A fitted model's guesses for real and hypothetical materials (not first-principles results):

formula & symmetry & method & G-modulus [GPa] \\
\hline
Bi$_8$CaY$_7$ & P2/m, #10 & ML-LDA & 29 \\
Y4Ti3O12 & P1 & ML-r²SCAN+rVV10 & 78 \\
CrNi$_2$Sb & P4/nmm, #129 & ML-r²SCAN & 40 \\
CoHf$_2$In & Fm$\bar{3}$m, #225 & ML-r²SCAN+rVV10 & 45 \\
AlCrTi & Fdd2, #43 & ML-r²SCAN & 72 \\
Sc4AgCu5 & P4/mmm & ML-r²SCAN & 40 \\
Ba$_4$BiO$_6$ & R$\bar{3}$c, #167 & ML-r²SCAN & 34 \\
MgRuIrGa & F-43m & ML-r²SCAN & 93 \\
Y3Cu3PSe2S7 & P21 & ML-r²SCAN+rVV10 & 32 \\
AsGaY$_2$ & Cmcm, #63 & ML-r²SCAN & 50 \\
F$_4$K$_2$Sr & Pbam, #55 & ML-r²SCAN & 17 \\
BeMgN$_4$Sc$_6$Ti$_{10}$ & Immm, #71 & ML-GGA-PBEsol & 63 \\
K2YTa5O15 & Cmmm & ML-r²SCAN & 99 \\
Ge$_3$Mn$_3$Ni$_{29}$Sn$_5$ & P6$_3$/mmc, #194 & ML-r²SCAN & 79 \\
KMnS$_3$Tb & Cmcm, #63 & ML-r²SCAN+rVV10 & 19 \\
Cr$_3$O$_{12}$Sb$_2$ & Pbcn, #60 & ML-r²SCAN & 30 \\
Mg$_3$N$_4$W & P$\bar{6}$m2, #187 & ML-r²SCAN & 113 \\
C$_3$Cr$_2$Sm & P6$_3$/mmc, #194 & ML-r²SCAN & 126 \\
CoO$_4$Pt & Fdd2, #43 & ML-r²SCAN & 111 \\
rubidium hexabromotellurate(IV) & Fm$\bar{3}$m, #225 & ML-r²SCAN+rVV10 & 8 \\
PSe$_2$Ti$_2$ & R$\bar{3}$m, #166 & ML-r²SCAN & 26 \\
Ge$_{21}$N$_{32}$Zr$_3$ & P$\bar{6}$, #174 & ML-r²SCAN & 90 \\
Mg$_3$N$_4$Tc & P$\bar{1}$, #2 & ML-r²SCAN & 98 \\
Bi$_7$LaS$_{12}$ & P2$_1$/m, #11 & ML-r²SCAN+rVV10 & 20 \\
TiCo3Ga2 & P6/mmm & ML-r²SCAN & 80 \\
Sr4NiPd9Au6 & C2/m & ML-r²SCAN & 37 \\
La6InGa16Pd6 & C2/m & ML-r²SCAN & 43 \\
La2NiSi2 & C2/m & ML-r²SCAN & 37 \\
Ge6H8CdN10O4 & C2/c & ML-r²SCAN+rVV10 & 21 \\
CsO$_3$Sn$_2$Te$_{10}$TlZr$_2$ & R3m, #160 & ML-r²SCAN+rVV10 & 12 \\
GaNdTe$_2$ & Cmcm, #63 & ML-r²SCAN+rVV10 & 29 \\
Cd2Sn3O8 & P63mc & ML-r²SCAN & 38 \\